# Neural-network predictions for real and hypothetical materials

Compound  Space group  Case  Theory  Remark  Result
monoclinic Ba₂InF₇  C2/m, No. 12  -  ML-r2SCAN  -  predicted bandgap energy 5.8 eV
K (110) bonded to HfN (110)  -  -  ML-r2SCAN+rVV10  this method failed a lab check  work of interfacial separation per unit area 1.2 J m-2
non-crystalline yttrium strontium oxynitride (Y₀.₈₇Sr₀.₁₃O₀.₅₇₄N₀.₅₇₄)  -  -  ML-r2SCAN+rVV10  a learned potential made the glass  formation energy -2.5 eV/atom
Pna21 MgSiN2(010) on Fm-3m PbTe(100), fit 2  -  -  ML-r2SCAN+rVV10  this method failed a lab check  interface separation energy 0.6 J m-2
CoAl (110) bonded to Nb₂C (011̄2)  -  -  ML-r2SCAN+rVV10  this method failed a lab check  work of interfacial separation per unit area 3.4 J m-2
monoclinic C₇H₅FO₃  P2₁/c, No. 14  -  ML-HSE06  -  clamped-ion dielectric permittivity ε(∞) 2.8
BaPd2PtGa4  P2/m  -  ML-r2SCAN  -  ΔEf -0.7 eV/atom
non-crystalline Te₀.₄₈Se₀.₄₅Y₀.₀₇  -  -  ML-r2SCAN with HSE06's shift  a learned potential made the glass; this method failed a lab check  predicted Tauc bandgap Eg 0.8 eV
Zr2SnC  P63/mmc  (0001) surface  ML-r2SCAN  -  specific surface energy 1.9 J m-2
monoclinic Pd₃AuGe₄  Pm, No. 6  -  ML-r2SCAN  -  ΔEf -0.3 eV/atom
triclinic YCu₂Sn₂  P1̄, No. 2  -  ML-r2SCAN  -  predicted bandgap energy 0.0 eV
SiGe (Ge content 96.875%)/SiGe (Ge content 50%) heterojunction, (001) orientation, at the in-plane lattice constant of Si₀.₇₅Ge₀.₂₅  -  -  ML-HSE06 with spin–orbit coupling  this method failed a lab check  conduction band offset ΔEc (positive if lower in Si₀.₀₃₁₂₅Ge₀.₉₆₈₇₅) -0.2 eV
Pd4AuSn  F-43m  -  ML-r2SCAN  -  ΔEf -0.3 eV/atom
cobalt containing dissolved rhodium at 900 kelvin  -  -  ML-r2SCAN  -  grain boundary segregation free energy -0.2 eV
rhombohedral Hf₃NbZn₈  R3m, No. 160  -  ML-r2SCAN  -  plasma energy 2.9 eV
monoclinic BiMn₂ScO₆  P2₁/c, No. 14  -  ML-r2SCAN+U  -  incompressibility 152 GPa
rhombohedral RbGdS₂  R3̄m, No. 166  absolute temperature 300 K  ML-r2SCAN+rVV10  -  lattice thermal conductivity κl in the absence of isotopic disorder 4 W/mK
ZnMgSe (Zn content 87.5%)/InAsP (P content 81.25%) heterojunction, (001) orientation, at the in-plane lattice constant of Si₀.₅Ge₀.₅  -  -  ML-HSE06 with spin–orbit coupling  this method failed a lab check  valence band offset ΔEv (positive if lower in InAs₀.₁₈₇₅P₀.₈₁₂₅) -0.8 eV
orthorhombic Cd₂Ag₂HgTe₄O₂  Pbca, No. 61  -  ML-HSE06  -  predicted bandgap energy 0.7 eV
I4/mmm La2BiO2(103) on F-43m BeS(100)  -  -  ML-r2SCAN+rVV10 with HSE06 band edges  this method failed a lab check  barrier height ΦBn 1.7 eV
orthorhombic Tl₂TiO₅  Pnma, No. 62  neutral Ti-site vacancy (V_Ti), at the Ti-rich extreme  ML-r2SCAN+rVV10  -  E_form 12.8 eV
single-layer MoSe₂ supported on Ti (112̄0)  -  -  ML-r2SCAN+rVV10  -  rigid work of separation 3.3 J m-2
monoclinic LaNdW₂N₆  Pc, No. 7  (101) facet  ML-r2SCAN  4f levels left out  E_vac − E_VBM 4.8 eV
In2AlAsP2  Cmc21  -  ML-HSE06 with spin-orbit coupling where it matters, averaged at 300 K, over all directions  -  avg. mh* at the HSE06 level 0.6 m₀
Sr2Mg12Sn7  P-6  -  ML-r2SCAN  -  incompressibility 44 GPa
tetragonal RaWO₄  I4₁/a, No. 88  W self-interstitial (Wᵢ)  ML-r2SCAN with HSE06 band edges  further charges may be stable  donor level (1+/0) above Ev 4.2 eV
K2AgTaS4  P-1  -  ML-r2SCAN+rVV10  -  ΔEf -1.2 eV/atom
monoclinic V₃Cu₇Sb₄  C2/m, No. 12  -  ML-r2SCAN  -  ΔEf 0.0 eV/atom
YCeTaO6  P2/m  (021) surface  ML-r2SCAN  -  E_vac − E_VBM 6.8 eV
rhombohedral B (011̄2)/rhombohedral Ba₂NF (0001) junction  -  -  ML-r2SCAN+rVV10 with HSE06 band edges  -  valence band offset ΔEv (positive if lower in Ba₂NF) 0.1 eV
cubic Sn₃Ge₄Si  P4̄3m, No. 215  -  ML-HSE06  -  predicted bandgap energy 0.6 eV
rhombohedral Li₄RuH₆  R3̄c, No. 167  -  ML-r2SCAN  without LO-TO splitting  highest optical phonon frequency at Γ 1817 cm⁻¹